ML-HSE predicts that Ca2GaSbN4 (I-42m) has a predicted band-gap energy of 2.12 eV. ML-DD-r2SCANH with spin-orbit coupling predicts that VInMo₂O₈ (C2/c, monoclinic) has a predicted band-gap energy of 1.68 eV. ML-HSE predicts that Sr₇MgHg₁₆Cl₄₈ (P6₃, hexagonal) has a predicted band-gap energy of 3.88 eV. ML-DD-RSH-CAM with spin-orbit coupling predicts that Sr₄Ge₂Te₂Se₃ (C2/m, monoclinic) has a predicted band-gap energy of 1.47 eV. ML-HSE predicts that BaTiSi2O7 (C2) has a predicted band-gap energy of 4.68 eV. ML-HSE gives Ba4Mn3Te3Se4 (P21) a predicted band-gap energy of 2.48 eV. ML-HSE gives La₂Bi₄O₉ (C2, monoclinic) a predicted band-gap energy of 2.52 eV. ML-HSE gives GdBiAl2O6 (R3) a predicted band-gap energy of 4.69 eV. ML-HSE06 with spin-orbit coupling predicts that Te₆PPt₃Se₂ (P4/nmm, tetragonal) has a predicted band-gap energy of 0.00 eV. ML-HSE gives MoGe₂O₆ (C2/c, monoclinic) a predicted band-gap energy of 1.84 eV. ML-HSE gives CuGa(CN)₄ (P4̄3m, cubic) a predicted band-gap energy of 4.96 eV. ML-HSE predicts that Na₄Ac₃MnV₈ (R3̄m, rhombohedral) has a predicted band-gap energy of 0.00 eV. ML-HSE predicts that TbLiHfS₄ (Imma, orthorhombic) (remark: 4f levels left out) has a predicted band-gap energy of 2.15 eV. ML-HSE gives CdIn₂SiP₄ (Pc, monoclinic) a predicted band-gap energy of 2.02 eV. ML-HSE predicts that InSnF₇ (P2₁/c, monoclinic) has a predicted band-gap energy of 5.73 eV. ML-HSE06+D3 predicts that Zn₃Fe₈O₃N₈HF (Pmn2₁, orthorhombic) has a predicted band-gap energy of 1.87 eV. ML-HSE predicts that AsWO4Br (P-1) has a predicted band-gap energy of 2.69 eV. ML-GW (G₀W₀@r2SCAN) gives MgV4O8 (Cm) a predicted band-gap energy of 0.60 eV. ML-HSE gives Sr₂La₂ScInO₈ (P1̄, triclinic) a predicted band-gap energy of 5.27 eV. ML-HSE predicts that MnNi₂Ag₄Au₂F₁₄ (P1̄, triclinic) has a predicted band-gap energy of 0.74 eV. ML-DD-RSH-CAM with spin-orbit coupling predicts that Sr₂AsH (P2₁/c, monoclinic) has a predicted band-gap energy of 2.31 eV. an ML model of an optimally tuned hybrid gives ScIn₂N₃ (Cmc2₁, orthorhombic) a predicted band-gap energy of 2.34 eV. ML-HSE predicts that LuNi₇O₁₂ (Im3̄, cubic) has a predicted band-gap energy of 0.00 eV. ML-DD-r2SCANH with spin-orbit coupling predicts that Rb₃BaBi(P₂O₇)₂ (P2₁, monoclinic) has a predicted band-gap energy of 7.74 eV. ML-HSE gives C₁₄H₁₈O₁₂Te₂Zn (P1̄, triclinic) a predicted band-gap energy of 3.68 eV. ML-G0W0 with spin-orbit coupling predicts that Li₂ZnAt₄ (P2₁, monoclinic) has a predicted band-gap energy of 3.89 eV. ML-HSE predicts that Be₆Hf₉N₁₆ (P4̄2m, tetragonal) has a predicted band-gap energy of 1.51 eV. ML-DD-RSH-CAM with spin-orbit coupling gives SrGe₂SiSe₄ (C222₁, orthorhombic) a predicted band-gap energy of 1.14 eV. ML-HSE gives CsCo₂Se₃ (P2₁/m, monoclinic) a predicted band-gap energy of 1.40 eV. ML-HSE06+D3 gives SrSn₃Se₄ (Pm, monoclinic) a predicted band-gap energy of 0.78 eV. ML-HSE gives C₁₈H₁₄N₄OS (P2₁, monoclinic) a predicted band-gap energy of 3.34 eV. ML-HSE predicts that Sn(SO₄)F₂ (P2₁/c, monoclinic) has a predicted band-gap energy of 5.06 eV.